Machine-learning estimates, not calculations

cubic TmMg(100)/tetragonal MnAl(201) interface; ML-predicted r2SCAN+rVV10; work per unit area to separate the interface into two free surfaces: 2.72 J/m^2
Pnma SrNbO3(100) on P4/nmm SmSF(001); ML-predicted r2SCAN+rVV10 (remark: this method failed a lab check: work of separation); work per unit area to separate the interface into two free surfaces: 1.51 J/m^2
Fm-3m NaI(110) on P42/nmc ZrO2(100); ML-predicted r2SCAN+rVV10; work per unit area to separate the interface into two free surfaces: 0.64 J/m^2
hexagonal Pt2Ge(10-10)/cubic C(110) interface; ML-predicted r2SCAN+rVV10 (remark: this method failed a lab check: work of separation); work per unit area to separate the interface into two free surfaces: 3.79 J/m^2
cubic V3Si(100)/hexagonal Nb3Se4(10-10) interface; ML-predicted r2SCAN+rVV10; work per unit area to separate the interface into two free surfaces: 2.2 J/m^2
cubic ZnAl2O4(100)/rock-salt LiF(100) interface; ML-predicted r2SCAN+rVV10; work per unit area to separate the interface into two free surfaces: 0.67 J/m^2
trigonal MgAl2C2(0001)/tetragonal Bi2O2Se(101) interface; ML-predicted r2SCAN+rVV10; work per unit area to separate the interface into two free surfaces: 1.04 J/m^2
γ′-Cu3Al(001)/hexagonal GaN(10-10) interface; ML-predicted r2SCAN+rVV10 (remark: this method failed a lab check: work of separation); work per unit area to separate the interface into two free surfaces: 2.19 J/m^2